Ga$_{12}$NiLu$_4$ in Im-3m
functional: ML-r²SCAN
ΔH$_f$: -0.6 eV atom⁻¹